These calculated values have been blurred a little, so none is exact

approximate HSE predicts that a nearest-neighbor Sc<sub>Hf</sub>–Lu<sub>Hf</sub> pair in baddeleyite-type hafnium oxide (remark: the host may rearrange around Lu_Hf–Sc_Hf(+2); the host may rearrange around Sc_Hf(+1)) has an E<sub>b</sub> for Fermi level at the host's own trapped hole's level (isolated defects minus complex) of 1.03 eV. approximate HSE predicts that a nearest-neighbor O<sub>i</sub>–Hf<sub>In</sub> pair in cubic indium oxide has an E<sub>b</sub> for neutral defects (isolated defects minus complex) of 1.22 eV. approximate HSE gives Li on Ga's site next to interstitial Be in wurtzite GaN (P63mc) (remark: Li_Ga–Be_i can rearrange into a lower defect) an E<sub>b</sub> for (Li<sub>Ga</sub>–Be<sub>i</sub>)<sup>1+</sup> from Li<sub>Ga</sub><sup>1-</sup> + Be<sub>i</sub><sup>2+</sup> (isolated defects minus complex) of 2.84 eV. approximate HSE predicts that a nearest-neighbor H<sub>i</sub>–F<sub>O</sub> pair in rutile germanium dioxide has an E<sub>b</sub> for neutral defects (isolated defects minus complex) of -0.33 eV.